Estimated by a model fitted to DFT

ML-estimated hybrid DFT (HSE06) run on rutile tin dioxide (P4₂/mnm, #136), pair made of a C-on-O substitution and a N-on-O substitution finished: binding energy of the complex for C_O⁵⁺ + N_O⁰ → (C_O-N_O)⁵⁺ (positive = bound) = 3.01 eV
ML-hybrid DFT (HSE06) run on β-gallium oxide, pair made of a Hf-on-Ga substitution and a W-on-Ga substitution finished: binding energy of the complex for Hf_Ga¹⁺ + W_Ga²⁺ → (Hf_Ga-W_Ga)³⁺ (positive = bound) = -0.67 eV
ML-predicted hybrid DFT (HSE06) run on β-Si3N4 (P63/m), B on Si's site next to interstitial Be finished: binding energy of the complex for neutral defects (positive = bound) = 3.66 eV
ML-estimated hybrid DFT (HSE06) run on gallium nitride, pair made of a P-on-N substitution and Cu at an interstitial site finished: binding energy of the complex for P_N⁰ + Cuᵢ²⁺ → (P_N-Cuᵢ)²⁺ (positive = bound) = 0.32 eV